Estimates from a network trained on simulations

| formula | theory | band offset VBM(film) − VBM(substrate) [eV] |
|---|---|---|
| hexagonal MnTe (10-12)/tetragonal CuInSe2 (110) junction | ML-r²SCAN+rVV10 with HSE06 band edges | 0.51 |
| hexagonal ZnS (10-10) [4H polytype]/chalcopyrite AgAlTe2 (110) junction | ML-r²SCAN+rVV10 with HSE06 band edges | -1.17 |
| tetragonal CdSnAs2 (101)/hexagonal MoTe2 (0001) junction | ML-r²SCAN+rVV10 with HSE06 band edges | 0.42 |
| cubic SrF2 (110)/tetragonal NiF2 (100) junction | ML-r²SCAN+rVV10 with HSE06 band edges | -1.02 |
| cubic BAs (100)/cubic BaS (100) junction | ML-r²SCAN+rVV10 with HSE06 band edges | 2.29 |
| tetragonal Ba2SnO4 (001)/rhombohedral CuAlO2 (01-12) junction | ML-r²SCAN+rVV10 with HSE06 band edges | -1.41 |
| orthorhombic PdS2 (001)/tetragonal BaMoO4 (001) junction | ML-r²SCAN+rVV10 with HSE06 band edges | 2.75 |
| monoclinic Ga2O3 (100)/orthorhombic LaOS (110) junction | ML-r²SCAN+rVV10 with HSE06 band edges | -3.60 |
| cubic BaO (100)/TiO2 (100) [P4_2/mnm] junction, coincidence cell 2 | ML-r²SCAN+rVV10 with HSE06 band edges | 2.45 |
| rhombohedral MnTiO3 (0001)/cubic Ge (100) junction | ML-r²SCAN+rVV10 with HSE06 band edges | -2.13 |
| monoclinic ZnV2O6 (10-1)/zircon-type HfSiO4 (101) junction, coincidence cell 3 | ML-r²SCAN+rVV10 with HSE06 band edges | -0.61 |
| delafossite CuCrO2 (1-102)/rock-salt KF (100) junction | ML-r²SCAN+rVV10 with HSE06 band edges | 4.48 |